A fitted model's guesses for known or invented materials.

Calculations on the In_Cu defect in orthorhombic copper(I) dicyanamide (Cmcm, no. 63) with ML-r²SCAN+rVV10 with HSE06 band edges (remark: further charges may be stable) yield a (+/0) donor level above the valence band of 1.7 eV. Calculations on tetragonal IrVSbO6 (P42nm, no. 102) with ML-r²SCAN+U yield a shear modulus G of 105 GPa. With ML-r²SCAN+rVV10, we obtain for C12H16BrF5O2S (P-1) an electron effective mass m* of 7 m_e. With ML-r²SCAN, we obtain for titanium monosilicide on a diamond(001) substrate an energy per unit interface area of 3.3 J m⁻². With ML-r²SCAN, we obtain for SbZr on amorphous ZrO2 with 4.5 O/nm² between them (remark: a learned potential made the glass) an unrelaxed work of separation of 3.6 J m⁻². Calculations on monoclinic BaLa2Ge2S8 (Cc, no. 9) with ML-r²SCAN+rVV10 yield an electron effective mass m* of 3 m_e. Calculations on the Al0.625Ga0.375As0.125P0.875/gallium arsenide heterojunction, coherently strained to (001)-oriented InP with ML-HSE06 with spin–orbit coupling (remark: this method failed a lab check) yield a ΔE_v (Al0.625Ga0.375As0.125P0.875 relative to GaAs) of -0.5 eV. Calculations on the Vac_O (q = 0) defect in triclinic Sc11V4O25 (P1, no. 1) (O-rich) with ML-r²SCAN+U yield an E_form of 4.1 eV. Calculations on the Si0.28125Ge0.71875/germanium heterojunction, coherently strained to (001)-oriented AlAs0.6875Sb0.3125 with ML-HSE06 with spin–orbit coupling (remark: this method failed a lab check) yield a ΔE_v (Si0.28125Ge0.71875 relative to Ge) of -0.2 eV. With ML-r²SCAN+rVV10 with HSE06 band edges, we obtain for P63/mmc K3P(0001) on Fm-3m CaO(100) a ΔE_v (K3P relative to CaO) of 2.6 eV. Calculations on the Te_La defect in monoclinic LaGaTe2 (P21/m, no. 11) with ML-HSE (remark: further charges may be stable) yield a (0/−) acceptor level above the valence band of 0.5 eV. Calculations on the H_i defect in orthorhombic iron diphosphide (Cmce, no. 64) with ML-r²SCAN with HSE06 band edges (remark: further charges may be stable) yield a (+/0) donor level above the valence band of 1.3 eV.